ML estimates for known or invented materials:

Ir2 P2 Sr1 in I4/mmm, #139 / ML-r²SCAN / phonon cut-off frequency ν_max: 418 cm^-1